Within ML-r²SCAN with HSE06 band edges, Li on Sr's site in SrTaF7 (P21/m) (remark: further charges may be stable) is found to have a trap level Et − Ev (0/1-) of 2.35 eV. Silicon-site niobium in BaSi(PO4)2 (C2/m, monoclinic) was studied in ML-hybrid DFT (HSE06) (remark: further charges may be stable), where its trap level Et − Ev (0/1-) equals 5.14 eV.